Properties predicted by machine learning for materials that may not exist

Calculations on PbSnS2 [P21/m, monoclinic] with ML-r²SCAN+rVV10 yield a bulk modulus B of 33.6 GPa.

Calculations on ZrAgZn11 [C2/m] with ML-DFT (r2SCAN) yield a predicted band gap E_g of 0.00 eV.

With ML-r²SCAN with HSE06's shift, we obtain for a-Si0.84B0.16OxNy (N/(N+O) = 0.26) (remark: a learned potential made the glass; this method failed a lab check) a predicted E_Tauc of 5.58 eV.

With ML-r²SCAN+rVV10 with HSE06 band edges, we obtain for the rhodium(110)–single-layer lead iodide interface (remark: this method failed a lab check) a barrier height Φ_Bn of 0.86 eV.

With ML-r²SCAN+rVV10, we obtain for an isolated Ru solute atom in Bi (elemental bismuth) [R-3m, rhombohedral] a solution energy referenced to the solute's elemental chemical potential of 2.42 eV.

With ML-r²SCAN+U, we obtain for Ag2TlTiF6 [Immm, orthorhombic] (remark: without LO-TO splitting) a top zone-centre optical mode of 544 1/cm.

With ML-DFT (r2SCAN), we obtain for a-B2O3-SiO2-TiO2 (34.6 mol% TiO2 and 28.2 mol% B2O3, balance SiO2) (remark: a learned potential made the glass) a DC dielectric constant of 6.22.

Calculations on the Ge0.21875Si0.78125–AlP0.75As0.25 heterointerface (substrate: Ge(001)) with ML-HSE06+SOC (remark: this method failed a lab check) yield a conduction band offset (AlAs0.25P0.75 relative to Si0.78125Ge0.21875) of 0.21 eV.